# Learned estimates of DFT results for real and hypothetical materials (not calculations)

an ML model of a learned potential predicts that amorphous Sc58Si26Y16 oxynitride with 25% N has a ρ_mass of 3.9 g cm⁻³.

an ML model of a learned potential predicts that amorphous Si33As6Te61 has a ρ_mass of 4.3 g cm⁻³.

an ML model of a learned potential predicts that a-GaGeAsSb (atomic ratio Ga:Ge:As:Sb = 77:6:9:8) has a ρ_mass of 4.9 g cm⁻³.

an ML model of a learned potential gives melt-quenched amorphous Ge–Ta–O–N (22 at.% Ge, 10.8 at.% Ta, 59.1 at.% O and 8.1 at.% N) a ρ_mass of 4.8 g cm⁻³.

an ML model of a learned potential gives melt-quenched amorphous Si29.1La5.1O65.8 a ρ_mass of 2.8 g cm⁻³.

an ML model of a learned potential gives melt-quenched amorphous GeAsTeSe (atomic ratio Ge:As:Te:Se = 8:44:14:34) a ρ_mass of 4.5 g cm⁻³.

an ML model of a learned potential gives melt-quenched amorphous Si25.2La7Al2.8O65 a ρ_mass of 3.1 g cm⁻³.

an ML model of a learned potential gives melt-quenched amorphous GaGeTeSe (atomic ratio Ga:Ge:Te:Se = 21:22:31:26) a ρ_mass of 5.0 g cm⁻³.

an ML model of a learned potential gives melt-quenched amorphous Ta–Si–O–N (21.6 at.% Ta, 11.6 at.% Si, 46.1 at.% O and 20.7 at.% N) a ρ_mass of 5.9 g cm⁻³.

an ML model of a learned potential gives melt-quenched amorphous Sc–Si–O–N (27.3 at.% Sc, 14.1 at.% Si, 37.5 at.% O and 21.1 at.% N) a ρ_mass of 3.5 g cm⁻³.

an ML model of a learned potential predicts that melt-quenched amorphous Si–Y–O–N (20.7 at.% Si, 19.1 at.% Y, 41 at.% O and 19.3 at.% N) has a ρ_mass of 4.1 g cm⁻³.

an ML model of a learned potential gives melt-quenched amorphous Si24Mg14.1O62 a ρ_mass of 2.5 g cm⁻³.

an ML model of a learned potential gives melt-quenched amorphous Si21.2Sc8.9Sr7.1O62.8 a ρ_mass of 3.1 g cm⁻³.

an ML model of a learned potential predicts that amorphous Si71Y17Sc12 oxynitride with 5% N has a ρ_mass of 2.9 g cm⁻³.

an ML model of a learned potential predicts that amorphous Mg46Ta30Si15Sr9 oxide has a ρ_mass of 5.0 g cm⁻³.

an ML model of a learned potential predicts that melt-quenched amorphous Si28.8Sc5.5O65.8 has a ρ_mass of 2.3 g cm⁻³.

an ML model of a learned potential gives melt-quenched amorphous Si28.5Sc5.8O65.7 a ρ_mass of 2.4 g cm⁻³.

an ML model of a learned potential predicts that amorphous Si57Zr32Y11 oxynitride with 11% N has a ρ_mass of 3.6 g cm⁻³.

an ML model of a learned potential gives melt-quenched amorphous AsSbTe (atomic ratio As:Sb:Te = 53:3:44) a ρ_mass of 5.3 g cm⁻³.

an ML model of a learned potential gives amorphous Si65La28Ti7 oxide a ρ_mass of 3.5 g cm⁻³.

an ML model of a learned potential gives melt-quenched amorphous GaAsSbSe (atomic ratio Ga:As:Sb:Se = 14:17:22:47) a ρ_mass of 5.1 g cm⁻³.

an ML model of a learned potential gives melt-quenched amorphous Ti–Si–Sr–O–N (20.2 at.% Ti, 13 at.% Si, 2.9 at.% Sr, 53 at.% O and 10.9 at.% N) a ρ_mass of 3.6 g cm⁻³.

an ML model of a learned potential predicts that melt-quenched amorphous Si14.1La13Y10O62.8 has a ρ_mass of 4.7 g cm⁻³.

an ML model of a learned potential predicts that melt-quenched amorphous AsTeSe (atomic ratio As:Te:Se = 42:52:6) has a ρ_mass of 5.3 g cm⁻³.

an ML model of a learned potential predicts that melt-quenched amorphous GaSiSb (atomic ratio Ga:Si:Sb = 13:72:15) has a ρ_mass of 4.2 g cm⁻³.

an ML model of a learned potential gives amorphous Sb26Al21Te53 a ρ_mass of 5.3 g cm⁻³.

an ML model of a learned potential predicts that amorphous Fe71Si24La5 oxynitride with 29% N has a ρ_mass of 4.1 g cm⁻³.

an ML model of a learned potential predicts that amorphous La77Sc23 oxynitride with 28% N has a ρ_mass of 5.4 g cm⁻³.

an ML model of a learned potential predicts that melt-quenched amorphous Si–Al–O–N (26.4 at.% Si, 11.8 at.% Al, 44.5 at.% O and 17.3 at.% N) has a ρ_mass of 2.6 g cm⁻³.

an ML model of a learned potential gives melt-quenched amorphous Te–Al–O–N (19.4 at.% Te, 17.9 at.% Al, 57.1 at.% O and 5.6 at.% N) a ρ_mass of 4.0 g cm⁻³.

an ML model of a learned potential predicts that melt-quenched amorphous SiAsTe (atomic ratio Si:As:Te = 18:7:75) has a ρ_mass of 4.9 g cm⁻³.

an ML model of a learned potential predicts that melt-quenched amorphous GaAsSe (atomic ratio Ga:As:Se = 11:30:59) has a ρ_mass of 4.4 g cm⁻³.